Machine-learning estimates, not calculations

At the surrogate HSE level, a copper substitutional on hafnium next to a nitrogen substitutional on oxygen in polar orthorhombic hafnium(IV) oxide (Pca21, no. 29) (remark: shallow levels aren't counted) shows a transition level above valence band (+3/+2) of 1.25 eV.
According to ML-predicted HSE, a germanium substitutional on silicon next to a strontium substitutional on silicon in 4H-carborundum (P63mc, no. 186) (remark: shallow levels aren't counted) has a transition level above valence band (+1/0) of 0.53 eV.